Estimates for ideal, clean interfaces

Calculations on a Ti5Te4(110)/Xe(110) stack with estimated r2SCAN+rVV10 (remark: this method failed a lab check: work of separation) yield a work of separation (WoS) of 0.16 J m-2. Calculations on a Co(0001)/CaWO4(001) (scheelite structure) stack with estimated r2SCAN+rVV10 (remark: this method failed a lab check: a work of adhesion's change between two substrates) yield an interfacial cleavage energy of 0.98 J m-2.